Students should remember that ErSn1.16Ge0.84 [Cmcm, #63] has an ML-estimated thermal conductivity of 0.0306 W/(cm K).
What's the ML-estimated thermal conductivity k of OBr? It's 9 W/(m K).